Q: What does ML-r2SCAN+U give for orthorhombic Sr4CrTaO8 (Cmmm)?
A: The bulk modulus is 136 GPa.

Task: estimate the ML-r2SCAN+rVV10 result for a F-43m GaP(110)/P-3m1 CaMg2Bi2(0001) junction (remark: this method failed a lab check).
Answer: work of separation 0.65 J/m²

Task: estimate the ML-r2SCAN+rVV10 with HSE06 band edges result for single-layer MoTe2/NiSi2(110) (remark: this method failed a lab check).
Answer: electron barrier 0.81 eV

Q: What does an ML model of the study of a defect (r2SCAN, against HSE06's band edges, with one trapped carrier's self-interaction removed) give for the Ta_Ti defect in Ruddlesden–Popper Sr4Ti3O10 (remark: further charges may be stable)?
A: The defect's formation energy in mid-gap, under the growth that favours it is -1.67 eV.